Predictions of a model fitted to DFT for known or invented materials (not calculations):

According to ML-r²SCAN+rVV10, 52.5B₂O₃–36.1SiO₂–11.5Y₂O₃ glass (mol%) (remark: a learned potential made the glass) has a density of 2.60 g/cm3.
At the ML-r²SCAN+rVV10 level, Ge₄₄As₁₇Te₃₀Se₉ glass (remark: a learned potential made the glass) shows a density of 5.24 g/cm3.
At the ML-r²SCAN+rVV10 level, amorphous Ga62Zn32Sn6 oxide (remark: a learned potential made the glass) shows a density of 5.42 g/cm3.
According to ML-r²SCAN+rVV10, 49.1SiO₂–33.9HfO₂–17Al₂O₃ glass (mol%) (remark: a learned potential made the glass) has a density of 4.57 g/cm3.
According to ML-r²SCAN+rVV10, 67La₂O₃–27Y₂O₃–6B₂O₃ glass (mol%) (remark: a learned potential made the glass) has a density of 5.83 g/cm3.
At the ML-r²SCAN+rVV10 level, amorphous Ge33As32Se35 (remark: a learned potential made the glass) shows a density of 4.71 g/cm3.
At the ML-r²SCAN+rVV10 level, 62.6In₂O₃–22.8ZnO–14.6SnO₂ glass (mol%) (remark: a learned potential made the glass) shows a density of 6.75 g/cm3.
At the ML-r²SCAN+rVV10 level, amorphous Zn48Sn30Mg17In5 oxide (remark: a learned potential made the glass) shows a density of 5.76 g/cm3.